{"compound": "HgMn2Se4", "space_group": "#141", "method": "ML-r²SCAN", "shear modulus G [GPa]": 14.2}